# A fitted model's guesses for materials that may not exist (not calculations)

At the ML-DFT (r2SCAN) level, Y3ScZn8 in R3m shows a reflectivity for light of wavelength 450 nm of 44.1 %. According to ML-r²SCAN+rVV10, RbMgSb in P4/nmm (at 300 K) has a median phonon group velocity (heat-carrying modes) of 1.69 km/s. According to ML-DFT (r2SCAN), BaSr3Ge2 in Pmc21 has a second-order elastic constant C11 of 51 GPa. According to ML-r²SCAN with HSE06's shift, amorphous Si0.94Nb0.06Ox (remark: a learned potential made the glass; this method failed a lab check) has an index of refraction (n) for 633 nm light of 1.493.